{"compound": "tetragonal SmMn4Co8 intermetallic", "space_group": "I4/mmm, no. 139", "method": "ML-r2SCAN", "reflectance at the local minimum of the reflection spectrum [%]": 51.4}